formula, space group, system, method, remark, result
HgO6TeV, "C2/c, monoclinic", -, ML-r2SCAN, -, CBM effective mass 3.1 mₑ
(210) Ge2N4Ti surface, "Pnma, orthorhombic", from the bulk band edges, ML-r2SCAN, -, E_vac − E_VBM 6.14 eV
Ba3F14NSbSeTe2, "R3c, rhombohedral", -, ML-r²SCAN+rVV10, -, estimated band-gap energy 3.54 eV
Sr3YMn2O8, Amm2, (111) surface, ML-RPBE, -, Cl adsorption energy (RPBE) -1.49 eV
"Cd0.4375Zn0.5625Se–AlP0.4375As0.5625 heterointerface, (001) orientation, at the in-plane lattice constant of InAs0.5625P0.4375", -, -, ML-HSE06 + SOC, this method failed a lab check, electron barrier from the first layer into the second layer 0.23 eV
CaLa2Se6Zr, "P21/c, monoclinic", -, ML-r²SCAN+rVV10, -, m_h* 0.74 mₑ
Pnma LaGaO3(110) on F-43m CdSe(110), -, -, ML-r²SCAN+rVV10, this method failed a lab check, work of separation 0.78 J m-2
AgBiLa3, "C2/m, monoclinic", -, ML-r2SCAN, -, K_0 42.8 GPa
4H-SiC covered by Zr0.9Hf0.1O1.22N0.52, -, -, ML-r²SCAN with hybrid band edges, a learned potential made the glass; this method failed a lab check, conduction-band offset ΔE_c (insulator relative to the semiconductor) -0.33 eV
Cu3Er3Hf7N7, "I41md, tetragonal", -, ML-r2SCAN, -, formation energy per atom -1.45 eV/atom
half-Heusler AlGeLi, -, "Mg(Al) defect, under the most favorable growth conditions for the defect", ML-r²SCAN with HSE06 band edges, further charges may be stable, E_form (E_F at midgap) 0.09 eV
Zn(10-10) contact to GaS monolayer, -, -, ML-r²SCAN+rVV10, -, unrelaxed work of adhesion 0.31 J m-2
Si2B, I41/amd, -, ML-r2SCAN, -, ρ(300 K) 15.5 μΩ cm
MgN2Si, "Pna21, orthorhombic", C(N) defect, ML-r²SCAN with HSE06 band edges, further charges may be stable, (0/-) level relative to the valence band maximum 2.10 eV
La6Ni3Se3SrTe8, "P1, triclinic", -, ML-r²SCAN+rVV10, -, K_0 56 GPa
CaPdY2, "Cmcm, orthorhombic", "Ca and Pd on each other's sites, charge: 0", ML-r2SCAN, -, defect formation energy E_form of a closely spaced antisite pair 1.75 eV